A fitted model's guesses for known or invented materials (not simulated directly):

ML-r2SCAN meta-GGA run on BaCa5VFe7Co4 [Immm] finished: L* (CIELAB colour) = 76.3
ML-r2SCAN meta-GGA run on U₄Al₂CN [P3̄m1, no. 164] finished: L* (CIELAB colour) = 79.1
ML-r2SCAN meta-GGA run on Ba₇Al₁₅In₂Ag₁₆ [P6̄m2, no. 187] finished: L* (CIELAB colour) = 80.4
ML-r2SCAN meta-GGA run on TmNiAl [P6̄2m, no. 189] finished: L* (CIELAB colour) = 77.9
ML-r2SCAN meta-GGA run on Sc₃Sb₂Mn₄ [C2/m, no. 12] finished: L* (CIELAB colour) = 73.3
ML-r2SCAN meta-GGA run on CaPt₂Cu₃ [P6/mmm, no. 191] finished: L* (CIELAB colour) = 78.5
ML-r2SCAN meta-GGA run on Hf₄GeC₂S [P6̄m2, no. 187] finished: L* (CIELAB colour) = 76.3
ML-r2SCAN meta-GGA run on NiSrGa₆ [Pmm2, no. 25] finished: L* (CIELAB colour) = 82.1
ML-r2SCAN meta-GGA run on Sc₃Al₁₆V₂Pt₃ [R3m, no. 160] finished: L* (CIELAB colour) = 78.2
ML-r2SCAN meta-GGA run on HfMnPt6 [F-43m] finished: L* (CIELAB colour) = 80.6
ML-r2SCAN meta-GGA run on LaMg₆Ag₂ [P4/mmm, no. 123] finished: L* (CIELAB colour) = 90.1
ML-r2SCAN meta-GGA run on Ca5Tl3 [Cmcm] finished: L* (CIELAB colour) = 83.6
ML-r2SCAN meta-GGA run on Sc₃Ag₂In [P4/mmm, no. 123] finished: L* (CIELAB colour) = 73.6
ML-r2SCAN meta-GGA run on YIr₆Ge₃Si [P6̄m2, no. 187] finished: L* (CIELAB colour) = 75.1
ML-r2SCAN meta-GGA run on Ti3Nb2Ni2 [I4/mmm] finished: L* (CIELAB colour) = 81.6
ML-r2SCAN meta-GGA run on Hf₅Sc₈Ga₉Sn₂ [R3̄m, no. 166] finished: L* (CIELAB colour) = 76.4
ML-r2SCAN meta-GGA run on Nb2Ge [Pnnm] finished: L* (CIELAB colour) = 78.4
ML-r2SCAN meta-GGA run on La4Zn3In4Ga2Sn3Ge4 [P-4m2] finished: L* (CIELAB colour) = 83.4
ML-r2SCAN+rVV10 run on Y₈PTe₄O₃ [R3̄m, no. 166] finished: L* (CIELAB colour) = 64.9
ML-r2SCAN meta-GGA run on Sc₃CP₇ [R3m, no. 160] finished: L* (CIELAB colour) = 71.2
ML-r2SCAN meta-GGA run on MgZn₄ [I4/m, no. 87] finished: L* (CIELAB colour) = 94.2
ML-r2SCAN meta-GGA run on RhPdZnIn [Pmmm] finished: L* (CIELAB colour) = 77.9
ML-r2SCAN meta-GGA run on In3PtGa3Ge2 [P-62m] finished: L* (CIELAB colour) = 89.8
ML-r2SCAN+rVV10 run on La₄Bi₂HN₂ [C2/m, no. 12] finished: L* (CIELAB colour) = 65.6
ML-r2SCAN meta-GGA run on Ho₂InSe [P4/nmm, no. 129] finished: L* (CIELAB colour) = 73.5
ML-r2SCAN meta-GGA run on Zn₃Ge₂Sb₄ [P4̄3m, no. 215] finished: L* (CIELAB colour) = 70.1
ML-r2SCAN meta-GGA run on Pt5Mg4Rh [P4/mmm] finished: L* (CIELAB colour) = 83.9
ML-r2SCAN meta-GGA run on LaPd₅Si₃ [Cmcm, no. 63] finished: L* (CIELAB colour) = 77.0
ML-r2SCAN meta-GGA run on Ba₂Zn₂Ga [C2/m, no. 12] finished: L* (CIELAB colour) = 75.6
ML-r2SCAN meta-GGA run on SrMgAlIn₂ [I4mm, no. 107] finished: L* (CIELAB colour) = 82.4
ML-r2SCAN meta-GGA run on ZnSn₆SbIr [P1̄, no. 2] finished: L* (CIELAB colour) = 83.1
ML-r2SCAN meta-GGA run on PdSb6Ge2 [P-62m] finished: L* (CIELAB colour) = 88.7